Surrogate-model predictions for real and hypothetical materials (not simulated directly):

ML-GGA-PBEsol run on Ti6ZnSn [P-6m2, #187] finished: K_0 = 123 GPa